Estimates, from a fitted model

Columns: ML-estimated band gap [electronvolts]; ML-estimated optical dielectric constant
Mg<sub>0.3</sub>Mn<sub>0.7</sub>SiN<sub>2</sub> 3.7 4.7
Gd<sub>3</sub>Fe<sub>4.25</sub>Ga<sub>0.75</sub>O<sub>12</sub> 2.2 5.0
Sr<sub>4</sub>P<sub>2</sub>(Se<sub>2</sub>O<sub>7</sub>)<sub>3</sub> 4.8 3.1
dibarium germanate (Ba<sub>2</sub>GeO<sub>4</sub>) 5.1 3.4
Rb<sub>2</sub>SeF<sub>6</sub> 4.9 2.2
Ca<sub>0.87</sub>Eu<sub>0.13</sub>ZrO<sub>3</sub> 4.0 4.0
Rb<sub>2</sub>In<sub>2</sub>SiS<sub>6</sub> 3.2 4.2
Li<sub>5</sub>SbS<sub>2.85</sub>O<sub>0.15</sub>I<sub>2</sub> 2.6 4.3